Machine-learning estimates, not calculations

PrCd(100)/trinickel diselenide (11-20) interface
functional: ML-r2SCAN+rVV10
W_sep: 3.3 J/m^2

nickel(100)/strontium dialuminate (110) interface
functional: ML-r2SCAN+rVV10
remark: this method failed a lab check: work of separation
W_sep: 1.6 J/m^2

praseodymium hexaboride (111)/Ti8C5(0001) interface
functional: ML-r2SCAN+rVV10
W_sep: 4 J/m^2

Fm-3m Pb(100) on Pnma GeS(100)
functional: ML-r2SCAN+rVV10
remark: this method failed a lab check: work of separation
W_sep: 0.5 J/m^2

CoGa(110)/pentamolybdenum trisilicide (110) interface
functional: ML-r2SCAN+rVV10
W_sep: 3.7 J/m^2

Nb5B6(010)/titanium carbide (100) interface
functional: ML-r2SCAN+rVV10
W_sep: 3.7 J/m^2

calcium fluoride (111)/calcium sulfide (100) interface
functional: ML-r2SCAN+rVV10
W_sep: 0.5 J/m^2

Pd2Ge(10-10)/ruthenium monosilicide (110) interface
functional: ML-r2SCAN+rVV10
remark: this method failed a lab check: work of separation
W_sep: 3.5 J/m^2

TaRu(110)/tantalum diantimonide (10-1) interface
functional: ML-r2SCAN+rVV10
W_sep: 2.5 J/m^2

tantalum nitride (11−20) (ε-TaN structure)/lanthanum(001) interface
functional: ML-r2SCAN+rVV10
remark: this method has passed no lab check, and failed one on pairs that react
W_sep: 2.6 J/m^2

iron monostannide (10-10)/tetragonal barium titanate (210) interface
functional: ML-r2SCAN+rVV10
remark: this method failed a lab check: work of separation
W_sep: 1.1 J/m^2

HfIr3(100)/Ca2PI(10-14) interface
functional: ML-r2SCAN+rVV10
remark: this method failed a lab check: work of separation
W_sep: 2.2 J/m^2

Pm-3m LaZn(110) on Ibam Ba2ZnBi2(011)
functional: ML-r2SCAN+rVV10
remark: this method failed a lab check: work of separation
W_sep: 1.2 J/m^2

YRh2(111)/silver(100) interface
functional: ML-r2SCAN+rVV10
W_sep: 2.4 J/m^2

alumina(01−12) (corundum structure)/zirconium(0001) interface
functional: ML-r2SCAN+rVV10
remark: this method failed a lab check: a work of adhesion's change between two substrates
W_sep: 2.1 J/m^2

Fm-3m SrF2(110) on I-43d Sc4C3(110)
functional: ML-r2SCAN+rVV10
W_sep: 1 J/m^2

P63/mmc K3As(0001) on P-3m1 MgCl2(0001)
functional: ML-r2SCAN+rVV10
W_sep: 0.2 J/m^2

Pm-3n Nb3Pt(110) on P-31m SrSb2O6(10-11)
functional: ML-r2SCAN+rVV10
remark: this method failed a lab check: work of separation
W_sep: 3.8 J/m^2

ruthenium aluminide (110)/LiGa(111) interface
functional: ML-r2SCAN+rVV10
W_sep: 2.5 J/m^2

palladium diselenide (001)/BaMg2Sb2(0001) interface
functional: ML-r2SCAN+rVV10
W_sep: 0.6 J/m^2

P4/nmm TaMoN(001) on C2 Ni5Ge3(110)
functional: ML-r2SCAN+rVV10
W_sep: 1.9 J/m^2

platinum(110)/Ti2GaN(0001) interface
functional: ML-r2SCAN+rVV10
W_sep: 6.2 J/m^2

trinickel silicide (111)/tantalum(111) interface
functional: ML-r2SCAN+rVV10
W_sep: 5 J/m^2

PtSn2(111)/Ir3Si(110) interface
functional: ML-r2SCAN+rVV10
W_sep: 3.1 J/m^2